Machine-learning estimates for real and hypothetical materials (not simulated directly)

Q: What does ML-r2SCAN+rVV10 with HSE06 band edges give for the Im$\bar{3}$m Nb(110)/I4/mmm Sr$_{2}$ZnN$_{2}$(001) contact (remark: this method failed a lab check)?
A: The Schottky barrier height for electrons is 0.52 eV.

Task: estimate the ML-r2SCAN+rVV10 with HSE06 band edges result for the Pbcn Mo$_{2}$C(010)/C2/c Ta$_{2}$O$_{5}$(100) contact (remark: this method failed a lab check).
Answer: Schottky barrier height for electrons 0.96 eV

Task: estimate the ML-r2SCAN+rVV10 with HSE06 band edges result for a NiGe (001) [Pnma] contact to LaCrO3 (100) [Pnma] (remark: this method failed a lab check).
Answer: Schottky barrier height for electrons 1.87 eV

Task: estimate the ML-r2SCAN+rVV10 with HSE06 band edges result for the P4/mbm Nb$_{3}$B$_{2}$(100)/Fm$\bar{3}$m NaBr(110) contact (remark: this method failed a lab check).
Answer: Schottky barrier height for electrons 1.05 eV

Q: What does ML-r2SCAN+rVV10 with HSE06 band edges give for the Fm$\bar{3}$m Ag(111)/P$\bar{3}$m1 Ba$_{5}$Nb$_{4}$O$_{15}$(0001) contact (remark: this method failed a lab check)?
A: The Schottky barrier height for electrons is 0.78 eV.

Q: What does ML-r2SCAN+rVV10 with HSE06 band edges give for the C2/c Pd$_{5}$B$_{2}$(100)/Pnma YAlO$_{3}$(001) contact (remark: this method failed a lab check)?
A: The Schottky barrier height for electrons is 3.75 eV.

Q: What does ML-r2SCAN+rVV10 with HSE06 band edges give for P63/mmc Zn(0001) on P21/c Pb2O3(10-1) (remark: this method failed a lab check)?
A: The Schottky barrier height for electrons is 0.36 eV.

Q: What does ML-r2SCAN+rVV10 with HSE06 band edges give for the Fm$\bar{3}$m YSe(100)/P4$_{1}$2$_{1}$2 TeO$_{2}$(101) contact (remark: this method failed a lab check)?
A: The Schottky barrier height for electrons is 0.92 eV.

Q: What does ML-r2SCAN+rVV10 with HSE06 band edges give for the C2/m Pt$_{3}$Si(110)/R$\bar{3}$c Al$_{2}$O$_{3}$(0001) contact, fit 3 (remark: this method failed a lab check)?
A: The Schottky barrier height for electrons is 5.04 eV.

Q: What does ML-r2SCAN+rVV10 with HSE06 band edges give for P4/mmm TiAlN2(001) [rock salt (100)] on P63/mmc Sc2O2S(0001) (remark: this method failed a lab check)?
A: The Schottky barrier height for electrons is 0.36 eV.

Task: estimate the ML-r2SCAN+rVV10 with HSE06 band edges result for the Pm$\bar{3}$m BaNbO$_{3}$(100)/P$\bar{4}$m2 CdZnTe$_{2}$(001) [zincblende (100)] contact (remark: this method failed a lab check).
Answer: Schottky barrier height for electrons 0.10 eV

Q: What does ML-r2SCAN+rVV10 with HSE06 band edges give for the P$\bar{3}$m1 Ta$_{2}$C(01$\bar{1}$1)/Fm$\bar{3}$m CaS(100) contact (remark: this method failed a lab check)?
A: The Schottky barrier height for electrons is 0.52 eV.

Q: What does ML-r2SCAN+rVV10 with HSE06 band edges give for the P6$_{3}$/mmc ScTe(10$\bar{1}$0)/R3c BiFeO$_{3}$(11$\bar{2}$0) contact (remark: this method failed a lab check)?
A: The Schottky barrier height for electrons is 0.71 eV.

Task: estimate the ML-r2SCAN+rVV10 with HSE06 band edges result for the P6/mmm LaCu$_{2}$(10$\bar{1}$1)/R$\bar{3}$ CaSnF$_{6}$(01$\bar{1}$2) contact (remark: this method failed a lab check).
Answer: Schottky barrier height for electrons 0.52 eV

Task: estimate the ML-r2SCAN+rVV10 with HSE06 band edges result for the P4/nmm HfSiS(001)/Cmcm CaSO$_{4}$(001) contact (remark: this method failed a lab check).
Answer: Schottky barrier height for electrons 4.27 eV

Task: estimate the ML-r2SCAN+rVV10 with HSE06 band edges result for the Pm$\bar{3}$m YMg(100)/P6$_{3}$mc PbI$_{2}$(0001) [4H polytype] contact (remark: this method failed a lab check).
Answer: Schottky barrier height for electrons 0.61 eV

Q: What does ML-r2SCAN+rVV10 with HSE06 band edges give for Fddd TiSi2(001) on Fm-3m CeO2(111), fit 3 (remark: this method failed a lab check)?
A: The Schottky barrier height for electrons is 0.78 eV.

Task: estimate the ML-r2SCAN+rVV10 with HSE06 band edges result for the P$\bar{3}$m1 PtTe$_{2}$(0001)/I$\bar{4}$2d ZnCN$_{2}$(110) contact (remark: this method failed a lab check).
Answer: Schottky barrier height for electrons 2.86 eV

Task: estimate the ML-r2SCAN+rVV10 with HSE06 band edges result for Pm-3m ScPd3(100) on R-3m SrCN2(01-12), fit 2 (remark: this method failed a lab check).
Answer: Schottky barrier height for electrons 1.76 eV

Task: estimate the ML-r2SCAN+rVV10 with HSE06 band edges result for P42/mnm RuO2(110) on I-42d MgGeP2(001) (remark: this method failed a lab check).
Answer: Schottky barrier height for electrons 1.40 eV

Task: estimate the ML-r2SCAN+rVV10 with HSE06 band edges result for the P6$_{3}$/mmc PdTe(10$\bar{1}$0)/I4$_{1}$/amd HfSiO$_{4}$(100) contact (remark: this method failed a lab check).
Answer: Schottky barrier height for electrons 3.51 eV

Task: estimate the ML-r2SCAN+rVV10 with HSE06 band edges result for P63/mmc Ti2AlC(0001) on R-3 BiI3(01-12) (remark: this method failed a lab check).
Answer: Schottky barrier height for electrons 0.69 eV

Q: What does ML-r2SCAN+rVV10 with HSE06 band edges give for the Pnma Pd$_{3}$B(010)/P6$_{3}$/mmc MoS$_{2}$(0001) contact (remark: this method failed a lab check)?
A: The Schottky barrier height for electrons is 0.52 eV.

Q: What does ML-r2SCAN+rVV10 with HSE06 band edges give for Fm-3m Au(110) on Cmcm MgTi2O5(001) (remark: this method failed a lab check)?
A: The Schottky barrier height for electrons is 1.70 eV.

Task: estimate the ML-r2SCAN+rVV10 with HSE06 band edges result for the Pm$\bar{3}$m LaCd(100)/P2$_{1}$2$_{1}$2$_{1}$ Ag$_{2}$GeO$_{3}$(011) contact (remark: this method failed a lab check).
Answer: Schottky barrier height for electrons -0.25 eV

Task: estimate the ML-r2SCAN+rVV10 with HSE06 band edges result for the Im$\bar{3}$m K(110)/4H SiC(11$\bar{2}$0) contact (remark: this method failed a lab check).
Answer: Schottky barrier height for electrons 1.32 eV

Task: estimate the ML-r2SCAN+rVV10 with HSE06 band edges result for the Pnma Ru$_{2}$Si(010)/Fm$\bar{3}$m HgF$_{2}$(110) contact (remark: this method failed a lab check).
Answer: Schottky barrier height for electrons -0.23 eV

Q: What does ML-r2SCAN+rVV10 with HSE06 band edges give for R-3m Ti8C5(01-15) on Pnma BaSi2O5(100) (remark: this method failed a lab check)?
A: The Schottky barrier height for electrons is 0.81 eV.

Q: What does ML-r2SCAN+rVV10 with HSE06 band edges give for P42/mnm TaO2(110) on P63mc CdS(11-20), fit 2 (remark: this method failed a lab check)?
A: The Schottky barrier height for electrons is -0.10 eV.

Q: What does ML-r2SCAN+rVV10 with HSE06 band edges give for the P6$_{3}$/mmc Tb(0001)/I$\bar{4}$2d CaGeN$_{2}$(110) contact, fit 2 (remark: this method failed a lab check; 4f levels left out)?
A: The Schottky barrier height for electrons is 1.63 eV.

Q: What does ML-r2SCAN+rVV10 with HSE06 band edges give for the P6/mmm HfB$_{2}$(11$\bar{2}$0)/P2$_{1}$ HfZrO$_{4}$(001) [ferroelectric hafnia (100)] contact (remark: this method failed a lab check)?
A: The Schottky barrier height for electrons is 1.68 eV.

Q: What does ML-r2SCAN+rVV10 with HSE06 band edges give for I4/mmm NbGa3(112) on Ia-3d Y3Al5O12(100) (remark: this method failed a lab check)?
A: The Schottky barrier height for electrons is 2.14 eV.